PbIn on a-ZrO2; ML-DFT-r2SCAN (remark: a learned potential made the glass); unrelaxed W_sep: 0.3 J m⁻²
Mg6Se2SN2 (space group R3m), at 300 K; ML-DFT-r2SCAN; isotope-pure lattice thermal conductivity (LTC): 6 W/m·K
amorphous silicon aluminum boron oxynitride (Al/(Si+Al+B) = 0.26, B/(Si+Al+B) = 0.06, N/(N+O) = 0.5); ML-r²SCAN+rVV10 (remark: a learned potential made the glass); mass per unit volume: 2.8 g/cm^3
Sr3Be5Co4Fe4O24 (space group #1); ML-r²SCAN+U; enthalpy of formation: -1.9 eV atom⁻¹
ThNH (space group #216), Li-for-H substitution; ML-DFT-HSE06 (remark: further charges may be stable); ε(0/+) − Ev: 0.9 eV
Sr2GeO4 (space group Cmce), S on O's site, in the growth that favours it most; ML-r²SCAN with HSE06 band edges (remark: further charges may be stable); formation energy for EF in the middle of the band gap: 2.3 eV
TaRu(101)/KZnF3(100); ML-r²SCAN+rVV10 (remark: this method failed a lab check); work of interfacial separation: 1.8 J m⁻²
Al4WO7 (space group #63); ML-r²SCAN+U; hole effective mass: 6 mₑ